Surrogate-model predictions

LaCu2 (10-10) on Sb (01-15)
functional: estimated r2SCAN+rVV10
work of separation (WoS): 1.88 J/m^2

P-4m2 AlInAs2(100) [zincblende (110)] on R-3m RbLaS2(10-14)
functional: estimated r2SCAN+rVV10
work of separation (WoS): 0.66 J/m^2

PbS (111) on hexagonal BN (0001)
functional: estimated r2SCAN+rVV10
work of separation (WoS): 0.23 J/m^2

R-3m Y2C(0001) on P-4m2 CdZnTe2(001) [zincblende (100)]
functional: estimated r2SCAN+rVV10
remark: this method failed a lab check: work of separation
work of separation (WoS): 1.91 J/m^2

TbZn (111) on cubic C (111)
functional: estimated r2SCAN+rVV10
remark: this method failed a lab check: work of separation
work of separation (WoS): 4.49 J/m^2

Fd-3m YRh2(100) on F-43m CdS(100)
functional: estimated r2SCAN+rVV10
remark: this method failed a lab check: work of separation
work of separation (WoS): 2.19 J/m^2

BaSnO3 (100) on Pr2O2Te (103)
functional: estimated r2SCAN+rVV10
work of separation (WoS): 1.55 J/m^2

InSe (0001) [P63/mmc] on PtS (101)
functional: estimated r2SCAN+rVV10
work of separation (WoS): 0.27 J/m^2

ScSe (100) on CaTiO3 (010)
functional: estimated r2SCAN+rVV10
remark: this method failed a lab check: work of separation
work of separation (WoS): 2.08 J/m^2

Pnma NiGe(011) on P4/nmm LaCuOS(001)
functional: estimated r2SCAN+rVV10
remark: this method failed a lab check: work of separation
work of separation (WoS): 1.55 J/m^2

Gd2BiO2 (103) on Ti8Se3 (001)
functional: estimated r2SCAN+rVV10
work of separation (WoS): 2.19 J/m^2

Fm-3m NiSi2(110) on Fm-3m Ag(111)
functional: estimated r2SCAN+rVV10
work of separation (WoS): 1.95 J/m^2

CaF2 (111) on GdNbO4 (110)
functional: estimated r2SCAN+rVV10
work of separation (WoS): 0.85 J/m^2

ThIr5 (10-10) on RuAl (100)
functional: estimated r2SCAN+rVV10
work of separation (WoS): 4.88 J/m^2

F-43m TiPtSn(110) on P6222 CrSi2(10-10)
functional: estimated r2SCAN+rVV10
work of separation (WoS): 3.6 J/m^2

ScB2 (10-11) on Ru7B3 (10-10)
functional: estimated r2SCAN+rVV10
work of separation (WoS): 4.32 J/m^2

Re (0001) on ZrSi2 (021)
functional: estimated r2SCAN+rVV10
work of separation (WoS): 4.32 J/m^2

MgAg (100) on V3Ge (110)
functional: estimated r2SCAN+rVV10
work of separation (WoS): 2.81 J/m^2

GaP (100) on Ba2PbO4 (001)
functional: estimated r2SCAN+rVV10
work of separation (WoS): 1.08 J/m^2

Cmcm BaZnOS(010) on P63mc InN(11-20)
functional: estimated r2SCAN+rVV10
work of separation (WoS): 0.79 J/m^2

Cmcm YSi(001) on I4/mmm Pa(110)
functional: estimated r2SCAN+rVV10
work of separation (WoS): 2.7 J/m^2

SiS2 (010) on ZnSe (110)
functional: estimated r2SCAN+rVV10
work of separation (WoS): 0.2 J/m^2

I4/mmm HfH2(112) on Pm-3m MgAg(100)
functional: estimated r2SCAN+rVV10
work of separation (WoS): 1.97 J/m^2

Im-3m Mo(100) on P4/mmm NbIr(101)
functional: estimated r2SCAN+rVV10
work of separation (WoS): 4.64 J/m^2

Pnma PtSi(100) on R-3m SrCN2(01-12)
functional: estimated r2SCAN+rVV10
remark: this method failed a lab check: work of separation
work of separation (WoS): 0.91 J/m^2

ScPd3 (110) on Nb3B4 (001)
functional: estimated r2SCAN+rVV10
work of separation (WoS): 3.99 J/m^2

Ac (100) on rhombohedral LaAlO3 (01-12)
functional: estimated r2SCAN+rVV10
remark: this method failed a lab check: work of separation
work of separation (WoS): 1.45 J/m^2

LiAlGe (110) on Sr2SnS4 (100)
functional: estimated r2SCAN+rVV10
work of separation (WoS): 0.66 J/m^2

CuAu (001) on AlF3 (11-20)
functional: estimated r2SCAN+rVV10
remark: this method failed a lab check: work of separation
work of separation (WoS): 0.5 J/m^2

Ni3Se2 (01-12) on InAs (100)
functional: estimated r2SCAN+rVV10
remark: this method failed a lab check: work of separation
work of separation (WoS): 1.61 J/m^2

NdB6 (111) on YPO4 (110)
functional: estimated r2SCAN+rVV10
remark: this method failed a lab check: work of separation
work of separation (WoS): 1.1 J/m^2

TiO2 (100) [P42/mnm] on CsHgF3 (100)
functional: estimated r2SCAN+rVV10
work of separation (WoS): 0.93 J/m^2